These calculated values have been blurred a little, so none is exact

According to approximate HSE06 hybrid DFT, the complex formed by a vacancy on the O sublattice and Hf-site Ti in hafnon (hafnium silicate) (remark: some electrons of Ti_Hf–v_O(-3) may be the host's own) has a transition level above valence band (-2/-3) of 7 eV. At the approximate HSE06 hybrid DFT level, the complex formed by Sc-site Si and Sc-site Mg in C-type scandium oxide (remark: the host may rearrange around Mg_Sc(+1)) shows a binding energy (positive if they attract) (Fermi level at the host's own trapped hole's level) of 0.87 eV. According to approximate HSE06 hybrid DFT, Ga on Zn's site next to Li on Zn's site in InGaZnO4 [P2/m] (an ordered alloy) has a binding energy (positive if they attract) (between neutral defects) of 2.52 eV. At the approximate HSE06 hybrid DFT level, diffusion of Y-site La via Y vacancies in rhombohedral yttrium oxyfluoride (-3 charge state) shows a migration barrier (within the (0 0 1) plane) of 3.43 eV. According to approximate HSE06 hybrid DFT, the complex formed by B on a lattice site and As on a lattice site in diamond cubic silicon [Fd-3m, no. 227] has a binding energy (positive if they attract) (As_Si(+1) + B_Si(-1) → As_Si–B_Si(0)) of 0.72 eV. According to approximate HSE06 hybrid DFT, the complex formed by Hf-site Si and Hf-site Sc in o-hafnium oxide [Pca21, no. 29] (remark: the host may rearrange around Sc_Hf–Si_Hf(+1); the host may rearrange around Sc_Hf–Si_Hf(+2)) has a transition level below conduction band (+2/+1) of 5.55 eV. According to approximate HSE06 hybrid DFT, the complex formed by a vacancy on the Ga sublattice and P-site N in zinc-blende gallium phosphide [F-43m, no. 216] (remark: N_P–v_Ga can rearrange into a lower defect; v_Ga can rearrange into a lower defect) has a binding energy (positive if they attract) (N_P(0) + v_Ga(-1) → N_P–v_Ga(-1)) of 0.34 eV. At the approximate HSE06 hybrid DFT level, diffusion of Y-site Fe via Y vacancies in bixbyite yttrium oxide (-3 charge state, unpaired electrons: 5) shows a migration barrier (in all three dimensions) of 2.59 eV. At the approximate HSE06 hybrid DFT level, the complex formed by H in an interstitial position and C-site Cl in 4H-silicon carbide shows a binding energy (positive if they attract) (Fermi level at mid-gap) of 1.99 eV. At the approximate HSE06 hybrid DFT level, the complex formed by Al-site Zn and Al-site Si in alpha-alumina [R-3c, no. 167] shows a binding energy (positive if they attract) (Si_Al(+1) + Zn_Al(+1) → Si_Al–Zn_Al(+2)) of -0.1 eV. At the approximate r2SCAN meta-GGA level, migration of the vanadium interstitial in rutile germanium dioxide (+2 charge state, unpaired electrons: 3) shows a migration barrier (along [0 0 1]) of 1.5 eV. At the approximate HSE06 hybrid DFT level, the complex formed by N-site F and N-site F in wurtzite gallium nitride shows a binding energy (positive if they attract) (between neutral defects) of 1.25 eV. At the approximate HSE06 hybrid DFT level, P on Si's site next to a vacancy of Zr in ZrSiO4 [I41/amd] (remark: the host may rearrange around P_Si–v_Zr(+1); P_Si–v_Zr can rearrange into a lower defect; the host may rearrange around v_Zr(0)) shows a binding energy (positive if they attract) (P_Si(+1) + v_Zr(0) → P_Si–v_Zr(+1)) of 0.83 eV. At the approximate HSE06 hybrid DFT level, the complex formed by H in an interstitial position and In-site Zn in cubic indium oxide shows a binding energy (positive if they attract) (Zn_In(-1) + H_i(+1) → Zn_In–H_i(0)) of 0.96 eV. At the approximate HSE06 hybrid DFT level, the complex formed by H in an interstitial position and Ge-site B in zinc-blende SiGe (compositionally ordered alloy) shows a binding energy (positive if they attract) (between neutral defects) of 1.81 eV. At the approximate HSE06 hybrid DFT level, Hf on La's site next to Sr on La's site in hexagonal La2O3 [P-3m1] shows a transition level above valence band (0/-1) of 5.1 eV. At the approximate HSE06 hybrid DFT level, the complex formed by a vacancy on the In sublattice and P-site Se in zinc-blende indium phosphide [F-43m, no. 216] (remark: Se_P–v_In can rearrange into a lower defect) shows a transition level above valence band (0/-1) of 0.28 eV. At the approximate r2SCAN meta-GGA level, Na migration by the interstitial mechanism in WSe2 [P63/mmc] (bulk 2H, charge +1) (remark: r2SCAN's barrier changed by -0.11 eV from the smaller supercell to the larger, so it may not be converged in the cell's size) shows a migration barrier (within the (0 0 1) plane) of 0.92 eV. At the approximate HSE06 hybrid DFT level, Si on Ga's site next to a vacancy of Ga in zinc-blende GaAs [F-43m] (remark: v_Ga can rearrange into a lower defect) shows a binding energy (positive if they attract) (Si_Ga(+1) + v_Ga(-1) → Si_Ga–v_Ga(0)) of 0.49 eV. At the approximate HSE06 hybrid DFT level, Be on C's site next to S on C's site in C [Fd-3m] (remark: at or just beyond a band edge in HSE06) shows a transition level above valence band (+1/0) of -0.18 eV. According to approximate HSE06 hybrid DFT, the complex formed by Hf-site Mg and Zr-site La in HZO [Pc, no. 7] (compositionally ordered alloy) (remark: the host may rearrange around La_Zr–Mg_Hf(+2); the host may rearrange around La_Zr–Mg_Hf(+1)) has a transition level above valence band (+2/+1) of 0.16 eV. According to approximate HSE06 hybrid DFT, the complex formed by Zr-site Sr and Zr-site Ca in baddeleyite (zirconia) (remark: the host may rearrange around Ca_Zr–Sr_Zr(0); the host may rearrange around Ca_Zr–Sr_Zr(-2)) has a transition level above valence band (0/-2) of 0.56 eV. At the approximate HSE06 hybrid DFT level, O-site N in rock-salt magnesium oxide shows a transition level above valence band (0/-1) of 2.85 eV. According to approximate HSE06 hybrid DFT, the complex formed by a vacancy on the Si sublattice and Si-site P in β-silicon nitride (remark: the host may rearrange around P_Si–v_Si(0); the host may rearrange around P_Si–v_Si(-1); P_Si–v_Si can rearrange into a lower defect) has a transition level above valence band (0/-1) of 1.55 eV. According to approximate HSE06 hybrid DFT, the complex formed by W-site Nb and S-site N in 2H-tungsten disulfide [P63/mmc, no. 194] has a transition level below conduction band (0/-1) of 0.92 eV. At the approximate r2SCAN meta-GGA level, migration of the He interstitial in bulk 2H-molybdenum disulfide (neutral) shows a migration barrier (within the (0 0 1) plane) of 0.7 eV. At the approximate r2SCAN meta-GGA level, migration of the Ag interstitial in zinc-blende aluminum arsenide (+1 charge state) shows a migration barrier (in all three dimensions) of 0.33 eV. According to approximate r2SCAN meta-GGA, Mn migration by the interstitial mechanism in Cu2O [Pn-3m] (cuprite, charge +1, unpaired electrons: 4) (remark: In r2SCAN a form with the displaced host atom further from the guest, or the host further rearranged, lies up to 0.3 eV below the lowest compact form) has a migration barrier (in all three dimensions) of 0.23 eV. According to approximate HSE06 hybrid DFT, the complex formed by Si-site Ge and Si-site Ge in alpha-quartz silica has a binding energy (positive if they attract) (Fermi level at the valence band's top) of 0.08 eV. At the approximate r2SCAN meta-GGA level, diffusion of W-site Re via W vacancies in bcc tungsten (remark: The final single points moved r2SCAN's barrier by +0.27 eV, so it depends on the k-points, or on which electronic state a run finds) shows a migration barrier (in all three dimensions) of 2.57 eV. According to approximate HSE06 hybrid DFT, the complex formed by O-site S and O-site N in zincite (zinc oxide) (remark: N_O–S_O can rearrange into a lower defect; the host may rearrange around N_O(+3)) has a binding energy (positive if they attract) (N_O(+3) + S_O(0) → N_O–S_O(+3)) of 1.03 eV. At the approximate HSE06 hybrid DFT level, the complex formed by O-site N and O-site N in rhombohedral lanthanum aluminate [R-3c, no. 167] (remark: the host may rearrange around N_O(+2)) shows a binding energy (positive if they attract) (N_O(+2) + N_O(+2) → N_O–N_O(+4)) of 3.59 eV.